compound; symmetry; system; theory; remark; result
GaAs0.6875P0.25Sb0.0625/SiSn (3.125% Sn) heterostructure, coherently strained to (110)-oriented Si0.63Ge0.37; -; -; ML-HSE06 + spin-orbit coupling; this method failed a lab check; Ev(GaAs0.6875P0.25Sb0.0625) - Ev(Si0.96875Sn0.03125) 0.30 eV
tetragonal TaRu (111) on a tetragonal AgYTe2 (100) substrate; -; -; ML-r²SCAN+rVV10 with HSE06 band edges; this method failed a lab check; electron barrier height 0.85 eV
SrZnS2; Pnma; -; ML-r²SCAN; -; formation enthalpy -1.64 eV/atom
BeZnO2; Pmn21; interstitial O, in the growth that favours it most; ML-r²SCAN with HSE06 band edges; further charges may be stable; formation energy with the Fermi level at midgap 3.00 eV
Ti3MnSi3B2O14; P3; -; ML-r²SCAN+U; without LO-TO splitting; top zone-centre optical mode 1214 cm⁻¹
Zr3Ir intermetallic; Pm-3n; -; ML-PBEsol + spin-orbit coupling; -; electrical resistivity at 300 K 100 uOhm cm
strontium aluminum tin telluride (Sr3Al8SnTe16); C2; -; ML-r²SCAN; -; B0 23.4 GPa
monolayer Sb2Te3 on HfN(100); -; -; ML-r²SCAN+rVV10; -; unrelaxed interfacial cleavage energy 1.57 J m-2